| compound | symmetry | method | interband contribution to ε2 at 2 eV |
|---|---|---|---|
| calcium zirconium telluride CaZr4Te8 | R-3m | ML-r²SCAN | 7.7 |